Learned estimates of DFT results for real and hypothetical materials:

When Mg4Ti3Zn15Fe8 [P4/mmm] is calculated with ML-DFT-r2SCAN, the phonon-limited resistivity at 300 K is 37 μΩ cm. When Ag(111) on SnO2(110) (rutile structure) is calculated with ML-r2SCAN+rVV10 with HSE06 band edges, the electron barrier is -0.3 eV. We ran ML-DFT-r2SCAN on the (001) surface of orthorhombic Ti2Be3Si [Pmna, orthorhombic] and found that its surface energy is 2.4 J/m2. We ran ML-DFT-r2SCAN on the (103) surface of tetragonal SrBe4 [I4/mmm, tetragonal] and found that its work function is 3.1 eV. When LaAuAl5 [P4/mmm] is calculated with ML-DFT-r2SCAN, the plasma frequency is 5.1 eV. When the (100) surface of Pt5GaP [P4/mmm] is calculated with ML-DFT-r2SCAN, the work function is 5.0 eV. When ML PbI2 in contact with Tl(10-10) is calculated with ML-r2SCAN+rVV10 with HSE06 band edges (remark: this method failed a lab check), the electron barrier is -0.4 eV. We ran ML-DFT-r2SCAN on a ScH2 contact on BAs(110) and found that its interface energy is 0.5 J/m².